Crystal, Space group, Method, Mean electron mass [electron masses]
CaSb3O(PO4)3, P21/m, ML-r2SCAN meta-GGA, 1.25